Machine-learning estimates for known or invented materials (not calculations)

KNaLaNbO5 in P4/nmm, F on the O site by ML-r²SCAN with HSE06 band edges (remark: further charges may be stable) => (1+/0) charge transition level above the VBM 4.10 eV
alpha-aluminum orthoarsenate, F on the O site by ML-r²SCAN with HSE06 band edges (remark: further charges may be stable) => (1+/0) charge transition level above the VBM 3.50 eV
SrSnAs2 in C2/c, As self-interstitial by ML-HSE06 (remark: further charges may be stable) => (1+/0) charge transition level above the VBM 0.60 eV
Zn2HfO4 in P4122, N on the O site by ML-r²SCAN with HSE06 band edges (remark: further charges may be stable) => (1+/0) charge transition level above the VBM 1.19 eV
Zr3GeO8 in Immm, Ge self-interstitial by ML-r²SCAN with HSE06 band edges (remark: further charges may be stable) => (1+/0) charge transition level above the VBM 3.83 eV
Zn3BeSe4 in I-42m, Al on the Zn site by ML-HSE06 (remark: further charges may be stable) => (1+/0) charge transition level above the VBM 2.96 eV
RuIn3 in P42/mnm, Sn on the In site by ML-DD-RSH-CAM (remark: further charges may be stable) => (1+/0) charge transition level above the VBM 0.47 eV
Ti3Ce7O20 in Cmmm, Bi on the Ce site by ML-r²SCAN with HSE06 band edges (remark: further charges may be stable) => (1+/0) charge transition level above the VBM 1.47 eV
stannite Cu2HgSnS4, H interstitial defect by ML-HSE06 (remark: further charges may be stable) => (1+/0) charge transition level above the VBM 0.68 eV
CoNbO4 in Pnc2, Nb self-interstitial by ML-r²SCAN with HSE06 band edges (remark: further charges may be stable) => (1+/0) charge transition level above the VBM 2.68 eV
GaAlBN3 in Cc, Si on the B site by ML-r²SCAN with HSE06 band edges (remark: further charges may be stable) => (1+/0) charge transition level above the VBM 4.48 eV
ZnGaON in Pca21, Sc on the Zn site by ML-HSE06 (remark: further charges may be stable) => (1+/0) charge transition level above the VBM 2.68 eV
Ca6HfO8 in Fm-3m, vanadium on the Hf site by ML-HSE06 (remark: further charges may be stable) => (1+/0) charge transition level above the VBM 2.26 eV
Sr5Mo2N7 in P-1, S on the N site by ML-r²SCAN with HSE06 band edges (remark: further charges may be stable) => (1+/0) charge transition level above the VBM 1.34 eV
Sr7Ca2W3N12 in P2, Dy on the Sr site by ML-HSE06 (remark: further charges may be stable; 4f levels left out) => (1+/0) charge transition level above the VBM 2.96 eV
V2O3(SeO4)2 in C2/c, Cl on O's site by ML-r²SCAN with HSE06 band edges (remark: further charges may be stable) => (1+/0) charge transition level above the VBM 2.33 eV
BaSb2S4 in P21/c, Dy on the Ba site by ML-r²SCAN+rVV10 with HSE06 band edges (remark: further charges may be stable; 4f levels left out) => (1+/0) charge transition level above the VBM 1.85 eV
Si3S4 in I-4, Si-site vacancy by ML-HSE06 (remark: further charges may be stable) => (1+/0) charge transition level above the VBM 0.22 eV
MgGa2Se4 (magnesium gallium selenide) in R-3m, Ga self-interstitial by ML-HSE06 (remark: further charges may be stable) => (1+/0) charge transition level above the VBM 1.49 eV
Cu2CdGeTe3S in Cm, Na on Cd's site by ML-HSE06 (remark: further charges may be stable) => (1+/0) charge transition level above the VBM 0.01 eV
Zn2Si2SbAs3 in C2, Cr on the Zn site by ML-r²SCAN with HSE06 band edges (remark: further charges may be stable) => (1+/0) charge transition level above the VBM 0.19 eV
Ca3BiN in Pm-3m, La on Ca's site by ML-r²SCAN with HSE06 band edges (remark: further charges may be stable) => (1+/0) charge transition level above the VBM 1.03 eV
HgCd3Te4 in P-43m, Pu on the Hg site by ML-r²SCAN+rVV10 with HSE06 band edges (remark: further charges may be stable) => (1+/0) charge transition level above the VBM 0.51 eV
Mg3ZnCd3HgSb6P2 in P-3c1, Mg self-interstitial by ML-DD-RSH-CAM (remark: further charges may be stable) => (1+/0) charge transition level above the VBM 0.44 eV
W2SeSO2 in C2/c, Se antisite on the W site by ML-DD-RSH-CAM (remark: further charges may be stable) => (1+/0) charge transition level above the VBM 0.38 eV
CuLuTe2 in I-42d, Ho on the Cu site by ML-DD-RSH-CAM (remark: further charges may be stable; 4f levels left out) => (1+/0) charge transition level above the VBM 1.70 eV
CuCdGaS3 in Cm, Bi on Cd's site by ML-DD-RSH-CAM (remark: further charges may be stable) => (1+/0) charge transition level above the VBM 1.68 eV
In4NP3 in P-43m, interstitial H by ML-DD-RSH-CAM (remark: further charges may be stable) => (1+/0) charge transition level above the VBM 0.80 eV
chalcopyrite silver aluminum ditelluride, F on the Te site by ML-r²SCAN+rVV10 with HSE06 band edges (remark: further charges may be stable) => (1+/0) charge transition level above the VBM 1.08 eV
BaZrN2 in P4/nmm, Zr self-interstitial by ML-r²SCAN with HSE06 band edges (remark: further charges may be stable) => (1+/0) charge transition level above the VBM 2.10 eV
ZnSe in R3m, Zn on Se's site by ML-HSE06 (remark: further charges may be stable) => (1+/0) charge transition level above the VBM 1.54 eV
Ac3InS6 in Cmc21, Sc on the In site by ML-DD-RSH-CAM (remark: further charges may be stable) => (1+/0) charge transition level above the VBM 0.52 eV